At the ML-r2SCAN level, BaMg2Al2N4 in Cm, no. 8 shows a peak electromechanical coupling k² of the shear thickness mode of 0.4 %.

At the ML-r2SCAN level, Hf3Ru3SiP2 in P-62m, no. 189 shows an electronic DOS at the Fermi energy of 0.496 per eV per atom.

At the ML-r²SCAN+rVV10 level, BPtI2Cl3 in C2/m shows a phonon cutoff frequency of 939 1/cm.

According to ML-r2SCAN, Rb6BaB4Se3O19 in C2, no. 5 has a vibrational free energy at 50 K of 78.1 meV per atom.

At the ML-r²SCAN+rVV10 shifted to the HSE06 gap level, NiH17C20SN5O9 in P-1, no. 2 shows a threshold energy for direct absorption of 10 per micrometer of 4.15 eV.

According to ML-r2SCAN, TeS in P3_221, no. 154 has a Debye temperature from the mean lattice vibrational frequency of 283 K.

According to ML-r²SCAN with HSE06 band edges, a tin substitutional on gallium in GaAl3As4 in Pm, no. 6 (growth conditions giving the lowest defect formation energy) (remark: further charges may be stable) has a formation energy in the +1 charge state with the Fermi level at the valence band maximum of -0.69 eV.

At the ML-r²SCAN + spin-orbit coupling level, Nb3Bi3Pb2O14 in C2, no. 5 shows a CB spin-splitting coefficient α of 0.2801 eV Å.

According to ML-r²SCAN+U, Na2CrO3 in Fddd, no. 70 has an energetic preference for ferromagnetism over the lowest-lying alternative ordering of -1 meV per magnetic atom.

At the ML-r²SCAN+rVV10 shifted to the HSE06 gap level, Na9CeBi3SeS13 in P1, no. 1 shows an ideal solar conversion efficiency of a 0.5 micron thick PV cell without phonon-assisted absorption of 20.9 %.

At the ML-r²SCAN+rVV10, against HSE06's band edges level, interstitial H in AgBeGaTe3 in Cc shows a deepest defect transition level, from the nearer of the VBM and CBM of 0.53 eV.

At the ML-r2SCAN level, MgInIr6Ru4 in P4/mmm, no. 123 shows a product of bulk resistivity and mean free path (ρ0λ) along the optimal axis of 7.0 ×10⁻¹⁶ Ω m².

At the ML-r²SCAN+U level, Sr5Cr3O12Cl in P6_3, no. 173 (for T = 300 K) shows a median heat-carrier MFP of 12.3 nm.

At the ML-r2SCAN level, GaBa2In in P4/mmm, no. 123 shows a −Re(ε)/Im(ε) at a wavelength of 633 nm of 0.55.

At the ML-r2SCAN level, Cd3BeSe4 in P-1, no. 2 shows a slope of Eg versus pressure of 48 meV/GPa.

According to ML-HSE06, ZnCuTe2O7 in Ama2, no. 40 has a R (below Eg) of 0.118.

According to ML-r2SCAN, La2Sn2O5S2 in I4/mmm, no. 139 (for T = 300 K) has a percentage of κ_lat carried by phonon coherences of 3.1.

At the ML-r2SCAN level, Ca5AgZn4 in P4/mmm, no. 123 shows an elastic constant C66 of 29.9 GPa.

At the ML-r2SCAN level, LaCo2In2 in Cm shows a magnitude of the spin polarisation P at the Fermi energy of 0.6 %.

At the ML-r²SCAN+rVV10 level, Y4SiPIr2 in P2/m, no. 10 shows an RMS Fermi velocity of 4.19 ×10⁵ m/s.

According to ML-r²SCAN shifted to the HSE06 gap, BiRhTi4Sn14O40 in P-1, no. 2 has a predicted energy difference ΔE (absorption onset minus band gap) of 0.347 eV.

According to ML-r²SCAN+rVV10, I-42d AgInS2(101) on P2/c GdTaO4(010) has a shortest interfacial contact distance of 2.25 angstrom.

At the ML-r2SCAN level, Te5Al2Bi in I4/mcm, no. 140 shows an average interband contribution to Im(ε) in the 800–2500 nm range of 6.8.

At the ML-r²SCAN+U level, FeCoMnO6 in Pna2_1, no. 33 shows a vibrational free energy at 1000 K of -153 meV per atom.